monolayer PtSe2 on TiN(100); ML-r²SCAN+rVV10; work per unit area to rigidly separate the interface: 1.02 J/m^2
rubidium strontium yttrium chloride (RbSrYCl6) in Cmcm; ML-HSE06; predicted energy band gap: 6.14 eV
S in the Cu matrix (T = 450 K); ML-r2SCAN; grain boundary segregation free energy: -1.02 eV
β-Ga0.75Al1.25O3/β-Al0.25In0.25Ga1.5O3, coherently strained to (−201)-oriented β-Al0.25Ga1.75O3; an ML model of a dielectric-dependent hybrid with spin–orbit coupling (remark: this method failed a lab check); barrier height for electrons going from β-Al1.25Ga0.75O3 to β-Al0.25In0.25Ga1.5O3: -0.97 eV
Pt2CuLaLi2O8 in Imma; ML-r²SCAN+U; G: 53 GPa
ordered Mg0.5Zn0.5Te in P-4m2, (001) facet; ML-r²SCAN+rVV10; ionization potential (IP): 5.81 eV
monolayer ZrS2 on Ir(100); ML-r²SCAN+rVV10 with HSE06 band edges (remark: this method failed a lab check); n-SBH: 0.75 eV
strontium vanadium bromide (Sr2VBr6) in P2_1/c; ML-HSE06; predicted energy band gap: 4.20 eV
Zn3HgTe4 in P-43m; ML-r2SCAN; ion-clamped dielectric constant (r²SCAN): 8.9
magnesium ruthenium molybdenum oxide (MgRu2MoO6) in R3; ML-r2SCAN; ε_∞: 11.6
rhodium lead germanide (Rh3PbGe2) in P6/mmm, (11-21) facet; ML-LDA; work function: 4.84 eV
LaAg in Pm-3m, (110) surface; ML-r²SCAN+rVV10; work function: 2.94 eV
film of Pt(111) on LaB6(111); ML-r²SCAN+rVV10 (remark: this method failed a lab check); interfacial cleavage energy: 3.13 J/m^2
thallium cadmium telluride (Tl2Cd3Te4) in P-3m1, V_Cd; ML-HSE06 (remark: further charges may be stable); (0/-1) acceptor level above the valence band: 0.04 eV
glassy Ge36P8Se45S11 (at.%); ML-r²SCAN+rVV10 (remark: a learned potential made the glass); mass per unit volume: 4.10 g/cc
Ir3V on amorphous SiO2; ML-r2SCAN (remark: a learned potential made the glass); unrelaxed W_ad: 0.89 J/m^2
NaLiTcBr6 in P-31c; ML-HSE06; predicted energy band gap: 2.67 eV
manganese rhodium nitride (Mn3RhN) in P-4m2, neutral V_N, in the nitrogen-rich limit; ML-r2SCAN; energy of formation: 1.55 eV
Y2Ni2Hg intermetallic in Immm; ML-r2SCAN; compression modulus: 94 GPa
hexagonal MoS2(0001)/Ag2BaSnSe4(001); ML-r²SCAN+rVV10 (remark: this method failed a lab check); work of separation (WoS): 0.23 J/m^2
amorphous MgN0.26O0.61/4H-SiC insulator-semiconductor interface; ML-r²SCAN with hybrid band edges (remark: a learned potential made the glass; this method failed a lab check); conduction band offset (CBO, Mg1O0.61N0.26 relative to 4H-SiC): -1.13 eV
KClO2·3H2O in P-1; ML-r²SCAN+rVV10 (remark: without LO-TO splitting); ω_max(Γ): 3702 cm⁻¹
Ge2Cr2CoNi in Amm2; ML-r2SCAN; predicted energy band gap: 0.00 eV
P4ON6 in Pnnm, In on N's site; ML-r²SCAN with HSE06 band edges (remark: further charges may be stable); (0/-1) acceptor level above the valence band: 3.60 eV
glassy HfO2–SiO2–Ta2O5–Al2O3 (41 mol% HfO2, 34.8 mol% SiO2, 14.3 mol% Ta2O5, 9.9 mol% Al2O3); ML-r²SCAN+rVV10 (remark: a learned potential made the glass); E: 99 GPa
SrF2(111)/PbBrF(001); ML-r²SCAN+rVV10 (remark: this method failed a lab check); work of separation (WoS): 0.26 J/m^2
Pd6Tl4UPu3S11 in R-3m; ML-HSE06; predicted energy band gap: 0.22 eV
monolayer PtSe2 on Sc(10-10); ML-r²SCAN+rVV10; work per unit area to rigidly separate the interface: 5.25 J/m^2
amorphous Y0.8Sm0.2O1.5 on Si; ML-r²SCAN with hybrid band edges (remark: a learned potential made the glass; this method failed a lab check; 4f levels left out); conduction band offset (CBO, Y0.8Sm0.2O1.5 relative to Si): 1.59 eV
CuTeSeCl in P2_1/c; ML-r²SCAN+rVV10; formation energy from the elements: -0.41 eV/atom
Ba2F5 in Ibam; ML-r2SCAN; ħω_p: 0.75 eV
glassy As39Sb22Se14S25 (at.%); ML-r2SCAN (remark: a learned potential made the glass); DC dielectric constant: 17.5